Q: What does ML-r²SCAN give for orthorhombic K3NaSn6O14 (space group Pnma)?
A: The shear modulus of elasticity is 43 GPa.

Q: What does ML-r²SCAN give for tetragonal Sr7ZnSn8O24 (space group P-4m2)?
A: The static dielectric constant is 20.